formula, functional, remark, mass density (ρ) [g/cc]
a-InGaSnOx (In:Ga:Sn = 65:28:7), ML-r2SCAN+rVV10, a learned potential made the glass, 6.47
a-Ta₀.₇₁Hf₀.₁₃Nb₀.₁₁Ca₀.₀₅O₂.₃₆, ML-r2SCAN+rVV10, a learned potential made the glass, 7.22
a-Te₀.₅₁Se₀.₂₈Ge₀.₁₂Sb₀.₀₉, ML-r2SCAN+rVV10, a learned potential made the glass, 5.23
amorphous Co44K40B16 oxide, ML-r2SCAN+rVV10, a learned potential made the glass, 3.54
amorphous Ge52Ba36Si12 oxide, ML-r2SCAN+rVV10, a learned potential made the glass, 4.58
a-Si₀.₄₂Al₀.₃₅Zr₀.₂₃O₁.₈₂, ML-r2SCAN+rVV10, a learned potential made the glass, 3.26
Zr13S9Nb78 glass, ML-r2SCAN+rVV10, a learned potential made the glass, 7.76
a-Si₀.₆₆Sn₀.₃₄Ox, ML-r2SCAN+rVV10, a learned potential made the glass, 3.49
amorphous Ti76Ca24 oxide, ML-r2SCAN+rVV10, a learned potential made the glass, 3.73
a-Te₀.₈₆Ge₀.₀₆As₀.₀₄Se₀.₀₄, ML-r2SCAN+rVV10, a learned potential made the glass, 5.58
a-Si₀.₄₇Al₀.₄₅P₀.₀₈O₁.₈₁, ML-r2SCAN+rVV10, a learned potential made the glass, 2.50
amorphous Ti28Te50S22, ML-r2SCAN+rVV10, a learned potential made the glass, 4.80
a-Se₀.₆₁Ag₀.₂₅Te₀.₁₄, ML-r2SCAN+rVV10, a learned potential made the glass, 5.97
a-Mg₀.₃₇Si₀.₃₃B₀.₁₇Ge₀.₁₃O₁.₅₅, ML-r2SCAN+rVV10, a learned potential made the glass, 2.88
a-Te₀.₆₄Se₀.₁₉Al₀.₁₇, ML-r2SCAN+rVV10, a learned potential made the glass, 5.09
a-Ge₀.₅₂S₀.₂₉Sb₀.₁₉, ML-r2SCAN+rVV10, a learned potential made the glass, 4.65
amorphous Si46W34La20 oxide, ML-r2SCAN+rVV10, a learned potential made the glass, 4.49
a-W₀.₈Si₀.₁₅Zr₀.₀₅O₂.₈, ML-r2SCAN+rVV10, a learned potential made the glass, 4.95
amorphous In51Ti38Al11 oxide, ML-r2SCAN+rVV10, a learned potential made the glass, 5.46
a-Ge₀.₆₄Y₀.₂S₀.₁₆, ML-r2SCAN+rVV10, a learned potential made the glass, 5.06
melt-quenched amorphous Si₂₇.₈Al₆.₉B₆.₁O₂₇.₂N₃₁.₉, ML-r2SCAN+rVV10, a learned potential made the glass, 2.72
a-Hf₀.₇₅Y₀.₁₅Zr₀.₁O₁.₉₃, ML-r2SCAN+rVV10, a learned potential made the glass, 8.50
a-Sb₀.₄₆Te₀.₃₅Ca₀.₁₉, ML-r2SCAN+rVV10, a learned potential made the glass, 5.38
Co₀.₃₈Fe₀.₃₂B₀.₁₈Si₀.₁₂ metallic glass, ML-DFT-r2SCAN, a learned potential made the glass, 7.40
amorphous tin strontium oxynitride (Sn₀.₅₅Sr₀.₄₅O₀.₆₂N₀.₆₂), ML-r2SCAN+rVV10, a learned potential made the glass, 5.46
amorphous Fe57Zr43 oxide, ML-r2SCAN+rVV10, a learned potential made the glass, 5.37
a-Ge₀.₆₅Te₀.₂₄Se₀.₁₁, ML-r2SCAN+rVV10, a learned potential made the glass, 5.28
a-Zr₀.₃₇Hf₀.₃₁Al₀.₂₆La₀.₀₆O₁.₈₄, ML-r2SCAN+rVV10, a learned potential made the glass, 6.39
amorphous Ti56Bi38La6 oxide, ML-r2SCAN+rVV10, a learned potential made the glass, 6.29
a-Zr₀.₆₃Al₀.₂₆W₀.₁₁O₁.₉₈, ML-r2SCAN+rVV10, a learned potential made the glass, 5.26
Fe₀.₄₂Hf₀.₂₆B₀.₂₂Co₀.₁ metallic glass, ML-DFT-r2SCAN, a learned potential made the glass, 10.31
a-Ba₀.₃₇Al₀.₃₄Si₀.₂₉O₁.₄₆, ML-r2SCAN+rVV10, a learned potential made the glass, 3.88